These calculated values have been blurred a little, so none is exact

## monoclinic HfO2 (P21/c), C on O's site next to Sr on Hf's site
approximate HSE06 results
association energy (isolated defects minus complex) for C$_{O}^{0}$ + Sr$_{Hf}^{2-}$ ⇌ (C$_{O}$-Sr$_{Hf}$)$^{2-}$: 0.32 eV